Rough figures, taken from calculations and perturbed at random

Formula	Symmetry	Case	Method	Remark	Result
orthorhombic Si2N2O	-	vacancy of Si next to interstitial H	approximate HSE06	v_Si–H_i(-3) may not be converged; the host may rearrange around v_Si(-2); v_Si can rearrange into a lower defect	energy released by the reaction v_Si(-2) + H_i(-1) → v_Si–H_i(-3) 5.02 eV
HfZrO4	Pc	W on Hf's site next to interstitial H, an ordered alloy	approximate HSE06	-	fixed-charge binding energy for W_Hf(+1) + H_i(+1) → W_Hf–H_i(+2) 0.16 eV
C	Fd-3m	Al on C's site next to Si on C's site	approximate HSE06	-	energy lowering upon pairing, Al_C(-1) + Si_C(0) → Al_C–Si_C(-1) -3.85 eV
h-BN	P63/mmc	nearest-neighbor pair of Si substituting for B and O substituting for N	approximate HSE06	-	binding energy for all-neutral constituents 2.4 eV
wurtzite GaN	P63mc	C on Ga's site next to interstitial H	approximate HSE06	-	binding energy (positive if they attract) (between neutral defects) 3.41 eV
HfSiO4	I41/amd	single Si vacancy with the Ti-on-Hf substitution as its nearest neighbour	approximate HSE06	Ti_Hf–v_Si(-4) may not be converged; Ti_Hf–v_Si can rearrange into a lower defect; v_Si(-4) may not be converged; v_Si can rearrange into a lower defect	complex binding energy for total charge -4 1.48 eV
crystalline InGaZnO4, with Ga and Zn ordered in rows	-	interstitial H as a nearest neighbour of the H_i defect	approximate HSE06	-	defect-pair binding energy for H_i(+1) + H_i(+1) → H_i–H_i(+2) -0.48 eV
β-Ga2O3	-	Al on Ga's site next to Li on Ga's site	approximate HSE06	-	binding energy for all-neutral constituents 0.16 eV
ZrSiO4	I41/amd	complex of N replacing an O atom and a vacancy on the O site	approximate HSE06	-	energy released by the reaction N_O(-1) + v_O(0) → N_O–v_O(-1) 0.14 eV
zinc-blende ZnSe	F-43m	complex of substitutional Cl on the Se sublattice and the Se vacancy	approximate HSE06	the host may rearrange around Cl_Se–v_Se(+1)	complex binding energy for total charge +1 0.03 eV
alpha-Al2O3	R-3c	Cl-on-O substitution next to Ca occupying one Al site	approximate HSE06	-	binding energy for Ca_Al(+1) + Cl_O(+1) → Ca_Al–Cl_O(+2) 0.68 eV
3C-SiC	F-43m	one B atom in place of a host Si atom in the first coordination shell of the Si monovacancy	approximate HSE06	B_Si–v_Si(0) can rearrange into a lower defect; B_Si–v_Si can rearrange into a lower defect; v_Si can rearrange into a lower defect	association energy for B_Si(0) + v_Si(0) → B_Si–v_Si(0) 0.92 eV
monoclinic ZrO2	-	substitutional Ge on the Zr sublattice paired with an O interstitial	approximate HSE06	-	binding energy (attraction positive) for Ge_Zr(0) + O_i(+1) → Ge_Zr–O_i(+1) 0.51 eV
α-quartz SiO2	-	Sn on the Si site next to a V_Si vacancy	approximate HSE06	Sn_Si–v_Si(0) may not be converged; Sn_Si–v_Si can rearrange into a lower defect	binding energy (positive if they attract) (Sn_Si(0) + v_Si(0) → Sn_Si–v_Si(0)) 1.33 eV
zinc-blende GaP	-	O on P's site next to a vacancy of P	approximate HSE06	O_P–v_P(-1) can rearrange into a lower defect; the host may rearrange around O_P–v_P(-1); O_P–v_P can rearrange into a lower defect; v_P can rearrange into a lower defect	complex binding energy for total charge -1 1.26 eV
monoclinic HfO2	-	zirconium replacing a hafnium atom beside carbon on the oxygen site	approximate HSE06	-	binding energy (attraction positive) for C_O(+4) + Zr_Hf(0) → C_O–Zr_Hf(+4) -0.63 eV
A-type La2O3	-	N substituting for O adjacent to the Zr-on-La substitution	approximate HSE06	-	binding energy (positive if they attract) (N_O(-1) + Zr_La(-1) → N_O–Zr_La(-2)) 0.28 eV
w-AlN	-	S in place of one N atom paired with a vacancy on the Al site	approximate HSE06	S_N–v_Al can rearrange into a lower defect; v_Al can rearrange into a lower defect	complex binding energy for total charge 0 2.54 eV
cubic Sc2O3	Ia-3	N on O's site next to a vacancy of O	approximate HSE06	N_O–v_O(+6) may not be converged	binding energy at E_F = the host's own trapped hole's level -1.66 eV
diamond cubic Si	Fd-3m	Sn on Si's site next to interstitial C	approximate HSE06	-	reaction energy gain for Sn_Si(0) + C_i(0) → Sn_Si–C_i(0) 0.44 eV
bixbyite In2O3	Ia-3	Sn at an In site paired with an extra, interstitial F atom	approximate HSE06	Sn_In–F_i(+1) is lower with its parts further apart; F_i(+1) can rearrange into a lower defect; F_i can rearrange into a lower defect	binding energy (positive if they attract) (Fermi level at the host's own trapped hole's level) 0 eV
zinc-blende ZnS	-	complex of a single S vacancy and one H atom in an interstitial position at nearest-neighbour separation	approximate HSE06	-	binding energy (positive if they attract) (between neutral defects) 2.05 eV
litharge-type SnO	-	Ga on Sn's site next to interstitial H	approximate HSE06	-	binding energy of the neutral pair 3.26 eV
β-Si3N4	-	complex of substitutional C on the Si site and the Si vacancy at nearest-neighbour separation	approximate HSE06	C_Si–v_Si(+1) can rearrange into a lower defect; the host may rearrange around C_Si–v_Si(+1); C_Si–v_Si can rearrange into a lower defect; v_Si can rearrange into a lower defect	energy released by the reaction C_Si(+1) + v_Si(0) → C_Si–v_Si(+1) 2.67 eV